Ba2MgGa6O12 [Pna21], Ba on Ga's site by ML-r2SCAN with HSE06 band edges (remark: further charges may be stable) → ε(−/0) − Ev 1.9 eV
Cu2MgSiSe4 [Pmn21], Li on Mg's site by ML-r2SCAN with HSE06 band edges (remark: further charges may be stable) → ε(−/0) − Ev 0.1 eV
dolomite-type CaSn(BO3)2, substitutional Al impurity at the Sn site by ML-r2SCAN with HSE06 band edges (remark: further charges may be stable) → ε(−/0) − Ev 1.7 eV
ZnWN2 [#194], substitutional Li impurity at the Zn site by ML-DD-RSH-CAM (remark: further charges may be stable) → ε(−/0) − Ev 0.0 eV
Cu2AlBS4 [#82], Cu vacancy by ML-HSE06 (remark: further charges may be stable) → ε(−/0) − Ev 0.2 eV
CdSe [#160], Cd-on-Se antisite by ML-r2SCAN with HSE06 band edges (remark: further charges may be stable) → ε(−/0) − Ev 1.9 eV
GeSiS3 [#14], substitutional Al impurity at the Ge site by ML-DD-RSH-CAM (remark: further charges may be stable) → ε(−/0) − Ev 2.2 eV
ordered Ba0.5Sr0.5AgTeF [#99], substitutional K impurity at the Ba site by ML-r2SCAN with HSE06 band edges (remark: further charges may be stable) → ε(−/0) − Ev 0.1 eV